# Neural-network predictions for known or invented materials

formula & symmetry & method & remark & result \\
\hline
Al(111) contact to 1L PtS2 & - & ML-r2SCAN+rVV10 with HSE06 band edges & this method failed a lab check & electron injection barrier 0.97 eV \\
Hf3 Mo4 S14 & P312 & ML-r2SCAN+rVV10 & - & estimated electronic band gap 0.68 eV \\
TaSi2/InGaAs2(001) interface & - & ML-r²SCAN & - & specific interfacial energy 1.53 J/m2 \\
amorphous Sr0.3Sb0.38Te0.32 & - & ML-r²SCAN & a learned potential made the glass & εs 27.3 \\